Calculated results with some random noise added

approximate HSE06 run on α-Al2O3, C atom occupying an Al site paired with a Ca_Al substitution (remark: the host may rearrange around C_Al–Ca_Al(+2)) finished: +2/+1 ionization level above the VBM = 0.56 eV
approximate HSE06 run on crystalline InGaZnO4, with Ga and Zn ordered in rows, F interstitial immediately neighbouring Sn on the In sublattice (remark: Sn_In–F_i(+1) is lower with its parts further apart; the host may rearrange around Sn_In–F_i(+1); Sn_In–F_i(0) is lower with its parts further apart; Sn_In–F_i can rearrange into a lower defect) finished: E(+1/0) − E_VBM = 0.35 eV
approximate HSE06 run on 2H-AlN, Al vacancy (remark: v_Al can rearrange into a lower defect) finished: +1/0 thermodynamic level (from VBM) = 1.12 eV
approximate HSE06 run on monoclinic HfO2, single F atom replacing O as a nearest neighbour of N on the O sublattice (remark: at or just beyond a band edge in HSE06) finished: transition level above valence band (-1/-2) = 5.65 eV
approximate HSE06 run on HfZrO4 in Pc, complex of N on the O site and Si at a Hf site, an ordered alloy finished: transition level above valence band (+3/+2) = 2.29 eV
approximate HSE06 run on monoclinic ZrO2, nearest-neighbour configuration of one F atom in an interstitial position and Si substituting for Zr (remark: the host may rearrange around Si_Zr–F_i(0); Si_Zr–F_i can rearrange into a lower defect) finished: E(0/-1) − E_VBM = 1.47 eV
approximate HSE06 run on β-Ga2O3, nearest-neighbour pair of S occupying one O site and the O interstitial finished: transition level above valence band (0/-2) = 3.55 eV
approximate HSE06 run on wurtzite GaN, As substituting for N finished: +1/0 level, VBM-referenced = 0.91 eV
approximate HSE run on 3C-SiC in F-43m, vanadium (V, which isn't a vacancy) on Si's site finished: (+1/0) level relative to the valence band maximum = 1.21 eV
approximate HSE06 run on bixbyite Y2O3, Si in place of one Y atom paired with an O atom at an interstitial site (remark: the host may rearrange around Si_Y–O_i(+3)) finished: transition level above valence band (+3/+1) = 0.19 eV
approximate HSE06 run on alpha-quartz SiO2 in P3221, first-neighbour pair formed by C at a site normally held by O and one B atom in place of a host Si atom (remark: B_Si–C_O(-3) has rearranged away from the named sites; B_Si–C_O(-3) may not be converged) finished: transition level above valence band (-2/-3) = 6.27 eV
approximate HSE06 run on zinc-blende GaAs, nearest-neighbor pair of a vacant Ga site and Be replacing a Ga atom (remark: Be_Ga–v_Ga can rearrange into a lower defect) finished: ε(-2/-3) referenced to the valence band edge = 0.51 eV